CdSe (11-20) [P6_3mc] grown on Nb2O5 (100) [C2/c] by ML-r2SCAN+rVV10 (remark: this method failed a lab check) -> work per unit area to separate the interface into two free surfaces 0.42 J/m2
W2C (010) [Pbcn] grown on Sr3BiN (110) [Pm-3m] by ML-r2SCAN+rVV10 (remark: this method failed a lab check) -> work per unit area to separate the interface into two free surfaces 1.93 J/m2
SrZrO3 (100) [Pm-3m] grown on SnO2 (100) [P4_2/mnm], lattice match 2 by ML-r2SCAN+rVV10 (remark: this method failed a lab check) -> work per unit area to separate the interface into two free surfaces 1.52 J/m2
Fdd2 Sr3P4(110) on P63/mmc MoS2(0001) by ML-r2SCAN+rVV10 (remark: this method failed a lab check) -> work per unit area to separate the interface into two free surfaces 0.45 J/m2
Cmcm YGe(010) on Fm-3m CaO(100) by ML-r2SCAN+rVV10 (remark: this method failed a lab check) -> work per unit area to separate the interface into two free surfaces 0.75 J/m2
Cs2TeCl6 (100) [Fm-3m] grown on BN (100) [F-43m] by ML-r2SCAN+rVV10 (remark: this method failed a lab check) -> work per unit area to separate the interface into two free surfaces 0.22 J/m2
Li (100) [Im-3m] grown on Pd (110) [Fm-3m] by ML-r2SCAN+rVV10 (remark: this method failed a lab check) -> work per unit area to separate the interface into two free surfaces 3.26 J/m2
TiO2 (101) [P4_2/mnm] grown on Bi2GeTe4 (0001) [R-3m] by ML-r2SCAN+rVV10 (remark: this method failed a lab check) -> work per unit area to separate the interface into two free surfaces 0.30 J/m2
CdTe (110) [F-43m] grown on ScF3 (100) [Pm-3m] by ML-r2SCAN+rVV10 (remark: this method failed a lab check) -> work per unit area to separate the interface into two free surfaces 0.36 J/m2
NdMg2 (111) [Fd-3m] grown on Ba2ZnBi2 (011) [Ibam] by ML-r2SCAN+rVV10 (remark: this method failed a lab check) -> work per unit area to separate the interface into two free surfaces 1.29 J/m2
I4/mcm Fe2B(001) on Fd-3m C(111), fit 4 by ML-r2SCAN+rVV10 (remark: this method failed a lab check) -> work per unit area to separate the interface into two free surfaces 6.09 J/m2
TaSi2 (10-11) [P6_422] grown on ZrB12 (100) [Fm-3m] by ML-r2SCAN+rVV10 (remark: this method failed a lab check) -> work per unit area to separate the interface into two free surfaces 3.22 J/m2
NbSe2 (0001) [P6_3/mmc] grown on Ge2As2Te5 (0001) [P-3m1] by ML-r2SCAN+rVV10 (remark: this method failed a lab check) -> work per unit area to separate the interface into two free surfaces 0.35 J/m2
ZnCl2 (010) [Pna2_1] grown on In6S7 (001) [P2_1/m] by ML-r2SCAN+rVV10 (remark: this method failed a lab check) -> work per unit area to separate the interface into two free surfaces 0.58 J/m2
RuAl (111) [Pm-3m] grown on Au (111) [Fm-3m] by ML-r2SCAN+rVV10 (remark: this method failed a lab check) -> work per unit area to separate the interface into two free surfaces 3.40 J/m2
Ge2Sb2Te5 (0001) [P-3m1] grown on HfRu (110) [Pm-3m] by ML-r2SCAN+rVV10 (remark: this method failed a lab check) -> work per unit area to separate the interface into two free surfaces 1.87 J/m2
Nb2O5 (100) [C2/c] grown on TiO2 (100) [P4_2/mnm] by ML-r2SCAN+rVV10 (remark: this method failed a lab check) -> work per unit area to separate the interface into two free surfaces 1.58 J/m2
HgCdTe2 (001) [P-4m2] [zincblende (100)] grown on Cu2ZnGeS4 (110) [I-42m] by ML-r2SCAN+rVV10 (remark: this method failed a lab check) -> work per unit area to separate the interface into two free surfaces 0.36 J/m2
P42/mnm ZnF2(101) on P63/mmc Tb(0001) by ML-r2SCAN+rVV10 (remark: this method failed a lab check) -> work per unit area to separate the interface into two free surfaces 3.46 J/m2
La2SiO5 (10-1) [P2_1/c] grown on LiI (100) [Fm-3m] by ML-r2SCAN+rVV10 (remark: this method failed a lab check) -> work per unit area to separate the interface into two free surfaces 0.67 J/m2
BaZnO2 (01-12) [P3_121] grown on SrS2 (001) [I4/mcm] by ML-r2SCAN+rVV10 (remark: this method failed a lab check) -> work per unit area to separate the interface into two free surfaces 1.59 J/m2
Al (110) [Fm-3m] grown on AlF3 (0001) [R-3c] by ML-r2SCAN+rVV10 (remark: this method failed a lab check) -> work per unit area to separate the interface into two free surfaces 0.79 J/m2
In (110) [I4/mmm] grown on BeS (100) [F-43m], lattice match 2 by ML-r2SCAN+rVV10 (remark: this method failed a lab check) -> work per unit area to separate the interface into two free surfaces 0.64 J/m2
Ti (10-11) [P6_3/mmc] grown on Cu2WS4 (001) [I-42m] by ML-r2SCAN+rVV10 (remark: this method failed a lab check) -> work per unit area to separate the interface into two free surfaces 2.86 J/m2